At the ML-r2SCAN+rVV10 level, amorphous Al34Si25B25Ge16 oxide (remark: a learned potential made the glass) shows a formation energy E_f of -2.68 eV/atom. At the ML-r2SCAN+rVV10 level, amorphous 39.4In₂O₃–48.5SiO₂–12.1Y₂O₃ (mol%) (remark: a learned potential made the glass) shows a formation energy E_f of -2.53 eV/atom. According to ML-r2SCAN+rVV10, amorphous 47P₂O₅–36Y₂O₃–12Al₂O₃–5La₂O₃ (mol%) (remark: a learned potential made the glass) has a formation energy E_f of -3.18 eV/atom. At the ML-r2SCAN+rVV10 level, amorphous 85SiO₂–15ZnO (mol%) (remark: a learned potential made the glass) shows a formation energy E_f of -2.80 eV/atom. At the ML-r2SCAN+rVV10 level, amorphous Al48Zn30Au11Si11 oxide (remark: a learned potential made the glass) shows a formation energy E_f of -2.58 eV/atom. According to ML-r2SCAN+rVV10, amorphous Si55Ni34Ca11 oxynitride with 20% N (remark: a learned potential made the glass) has a formation energy E_f of -2.31 eV/atom. At the ML-r2SCAN+rVV10 level, amorphous H63B21Al11C5 at 2.335 g/cm³ (remark: a learned potential made the glass) shows a formation energy E_f of 0.01 eV/atom. At the ML-r2SCAN+rVV10 level, amorphous Al49La27Hf24 oxide (remark: a learned potential made the glass) shows a formation energy E_f of -3.52 eV/atom. At the ML-DFT-r2SCAN level, amorphous Fe₄₅Co₂₇B₁₁W₁₇ (remark: a learned potential made the glass) shows a formation energy E_f of 0.16 eV/atom. At the ML-r2SCAN+rVV10 level, amorphous As33Sb10Se57 (remark: a learned potential made the glass) shows a formation energy E_f of -0.06 eV/atom. According to ML-r2SCAN+rVV10, amorphous 79SiO₂–13ZrO₂–8GeO₂ (mol%) (remark: a learned potential made the glass) has a formation energy E_f of -2.94 eV/atom. According to ML-r2SCAN+rVV10, amorphous Si₄₁Ge₂₉Se₃₀ (remark: a learned potential made the glass) has a formation energy E_f of -0.03 eV/atom. At the ML-DFT-r2SCAN level, amorphous Fe₃₇Ba₂₀Co₃₁Mo₁₂ (remark: a learned potential made the glass) shows a formation energy E_f of 0.23 eV/atom. At the ML-r2SCAN+rVV10 level, amorphous 34.1Nb₂O₅–55.1SiO₂–10.9Ta₂O₅ (mol%) (remark: a learned potential made the glass) shows a formation energy E_f of -2.91 eV/atom. According to ML-r2SCAN+rVV10, amorphous 68.4SiO₂–31.6La₂O₃ (mol%) (remark: a learned potential made the glass) has a formation energy E_f of -3.41 eV/atom. At the ML-r2SCAN+rVV10 level, amorphous 27.4Bi₂O₃–52.2ZrO₂–20.4TiO₂ (mol%) (remark: a learned potential made the glass) shows a formation energy E_f of -2.69 eV/atom.